Predictions of a model fitted to DFT for known or invented materials (not simulated directly)

Compound  Symmetry  Theory  Result
KVPoO5  P21/c, #14  ML-HSE  predicted least direct gap 4.33 eV
intermetallic LuCoGa  Pnma, #62  ML-r²SCAN  interband ε2 (0.75 eV) 40.8
Ba2YPO6  Fm-3m, #225  ML-r²SCAN  r2SCAN gap without the coupling 4.72 eV
CuGa2O4 (copper gallium oxide)  P4122, #91  ML-r²SCAN  density 6.21 g/cm³
TiFeRuSi  F-43m  ML-r²SCAN  distance to the next conduction band 0.04 eV
intermetallic Nb6VRe  I4/mmm, #139  ML-r²SCAN  permittivity at 633 nm (ε1) -3.6
LaIrSbO6  P312, #149  ML-PBEsol+U  strongest infrared line's intensity 2736 km/mol
Au5GeSb4  I4/mmm  ML-r²SCAN  unscreened plasma energy of free electrons 8.70 eV
Ag2CrSb (silver chromium antimonide)  F-43m, #216  ML-r²SCAN  states at Fermi level 0.187 per eV per atom
Ba15Te4S3O8  P-6, #174  ML-r2SCAN+rVV10 shifted to the HSE06 gap  refractive index at long wavelengths 2.16
Y3AgIn3Ge2  P-62m  ML-r²SCAN  reflectance (650 nm) 54.5 %
intermetallic YMg4  Imma, #74  ML-r²SCAN  cohesive energy with spin-orbit coupling 2.23 eV/atom